Machine-learning estimates, not calculations

Q: What does ML-HSE give for K migration by the vacancy mechanism in In2O3 (space group Ia-3) (bixbyite, on In's site, paired with a vacancy of In, charge -5)?
A: The migration barrier is 2.19 eV.

Task: estimate the surrogate HSE result for substitutional Mg on the Mo site paired with a S vacancy (Mg_Mo–V_S) in 2H-MoS2.
Answer: binding energy for neutral defects (isolated defects minus complex) 1.57 eV

Q: What does ML-estimated HSE give for substitutional C on the P site paired with interstitial H (C_P–H_i) in zinc-blende GaP (space group F-43m) (remark: shallow levels aren't counted)?
A: The transition level ε(2-/0) measured from the VBM is 2.02 eV.

Q: What does ML-HSE give for substitutional Sc on the Hf site paired with substitutional Sc on the Hf site (Sc_Hf–Sc_Hf) in HfSiO4 (space group I41/amd)?
A: The binding energy for Sc_Hf× + Sc_Hf• → (Sc_Hf–Sc_Hf)• (isolated defects minus complex) is 0.53 eV.